Estimates, from a fitted model

For each compound: ML-estimated bandgap [electron volts]; ML-estimated bulk modulus [GPa]; ML-estimated room-temperature thermal conductivity [W/(m K)]; ML-estimated formation enthalpy [eV/atom]
Ba₀.₉Sr₀.₁Si₂O₅: 6.83 63 2.11 -3.29
Ca₃Cr₂P₄: 0.62 62 3.14 -1.00
BaZn(IO₃)₄: 4.08 31.6 0.93 -0.93
CsBaSbS₄: 2.74 18.4 0.76 -1.24
KAgS₅: 2.33 17.5 0.84 -0.39
Na2Pt0.95Co0.05Se2 [Cmc21]: 1.35 35.7 1.11 -0.86
Ba2Ti2Bi2Se8S: 0.78 34.3 0.490 -1.23
orthorhombic ZrGe₀.₉Sn₀.₁Te₄ [No. 36]: 0.52 29.5 0.97 -0.62
Gd₆MoO₁₂: 3.15 142 1.85 -3.46
LuV₂AlO₈: 3.26 143 4.33 -2.96
AlCd2AgO4: 2.17 115 3.84 -1.69
In₁.₉₉Sn₀.₀₁O₃: 3.32 183 11.1 -1.91
ScTa₂NSe₅: 0.63 58 2.09 -1.17
Cs₂MgSe₂O₆: 5.31 35.1 1.17 -1.78
SnZr₀.₈Ti₀.₂Se₃: 0.86 31.6 0.85 -1.03
Nb₂Na₂CuO₇: 2.53 89 2.03 -2.41